film of amorphous Ge$_{0.4}$Zr$_{0.6}$O$_2$ on ML MoTe$_2$ | ML-r²SCAN with hybrid band edges (remark: a learned potential made the glass; this method failed a lab check) | conduction band step from MoTe$_2$ to Zr$_{0.6}$Ge$_{0.4}$O$_2$ 1.05 eV
film of amorphous AlNbO$_4$ on SiGe$_3$ | ML-r²SCAN with hybrid band edges (remark: a learned potential made the glass; this method failed a lab check) | conduction band step from SiGe$_3$ to AlNbO$_4$ 1.16 eV
amorphous DyInO3 on monolayer WS2 | ML-r²SCAN with hybrid band edges (remark: a learned potential made the glass; this method failed a lab check; 4f levels left out) | conduction band step from WS$_2$ to DyInO$_3$ 0.85 eV
film of amorphous Tb$_{0.9}$Ta$_{0.1}$O$_{1.37}$N$_{0.15}$ on 4H-SiC | ML-r²SCAN with hybrid band edges (remark: a learned potential made the glass; this method failed a lab check; 4f levels left out) | conduction band step from 4H-SiC to Tb$_{0.9}$Ta$_{0.1}$O$_{1.37}$N$_{0.15}$ -0.01 eV
amorphous GaYO3 on monolayer MoS2 | ML-r²SCAN with hybrid band edges (remark: a learned potential made the glass; this method failed a lab check) | conduction band step from MoS$_2$ to GaYO$_3$ 2.14 eV
film of amorphous Al$_{0.6}$Ge$_{0.4}$O$_{1.7}$ on InGaAs$_2$ | ML-r²SCAN with hybrid band edges (remark: a learned potential made the glass; this method failed a lab check) | conduction band step from InGaAs$_2$ to Al$_{0.6}$Ge$_{0.4}$O$_{1.7}$ 2.27 eV
amorphous Hf0.8Sr0.2O1.1N0.47 on monolayer WSe2 | ML-r²SCAN with hybrid band edges (remark: a learned potential made the glass; this method failed a lab check) | conduction band step from WSe$_2$ to Hf$_{0.8}$Sr$_{0.2}$O$_{1.1}$N$_{0.47}$ 2.10 eV
film of amorphous AlGaO$_3$ on Si | ML-r²SCAN with hybrid band edges (remark: a learned potential made the glass; this method failed a lab check) | conduction band step from Si to AlGaO$_3$ 0.25 eV
film of amorphous V$_{0.8}$Tm$_{0.2}$O$_{2.3}$ on GaN | ML-r²SCAN with hybrid band edges (remark: a learned potential made the glass; this method failed a lab check; 4f levels left out) | conduction band step from GaN to V$_{0.8}$Tm$_{0.2}$O$_{2.3}$ 0.82 eV
film of amorphous P$_{0.7}$Zr$_{0.3}$O$_{2.35}$ on GaN | ML-r²SCAN with hybrid band edges (remark: a learned potential made the glass; this method failed a lab check) | conduction band step from GaN to P$_{0.7}$Zr$_{0.3}$O$_{2.35}$ 3.62 eV
amorphous Hf0.6Sc0.4O1.1N0.47 on InGaAs2 | ML-r²SCAN with hybrid band edges (remark: a learned potential made the glass; this method failed a lab check) | conduction band step from InGaAs$_2$ to Hf$_{0.6}$Sc$_{0.4}$O$_{1.1}$N$_{0.47}$ 2.23 eV
film of amorphous Ho$_2$O$_3$ on GaN | ML-r²SCAN with hybrid band edges (remark: a learned potential made the glass; this method failed a lab check; 4f levels left out) | conduction band step from GaN to Ho$_2$O$_3$ 1.23 eV
amorphous Ti0.6Al0.4O1.8 on InGaAs2 | ML-r²SCAN with hybrid band edges (remark: a learned potential made the glass; this method failed a lab check) | conduction band step from InGaAs$_2$ to Ti$_{0.6}$Al$_{0.4}$O$_{1.8}$ 1.80 eV
film of amorphous Hf$_{0.9}$As$_{0.1}$O$_{2.05}$ on 4H-SiC | ML-r²SCAN with hybrid band edges (remark: a learned potential made the glass; this method failed a lab check) | conduction band step from 4H-SiC to Hf$_{0.9}$As$_{0.1}$O$_{2.05}$ 0.89 eV
film of amorphous Tb$_{0.6}$Ti$_{0.4}$O$_{1.7}$ on GaN | ML-r²SCAN with hybrid band edges (remark: a learned potential made the glass; this method failed a lab check; 4f levels left out) | conduction band step from GaN to Tb$_{0.6}$Ti$_{0.4}$O$_{1.7}$ 1.23 eV
film of amorphous Ba$_2$Sm$_2$O$_5$ on 4H-SiC | ML-r²SCAN with hybrid band edges (remark: a learned potential made the glass; this method failed a lab check; 4f levels left out) | conduction band step from 4H-SiC to Ba$_2$Sm$_2$O$_5$ -0.39 eV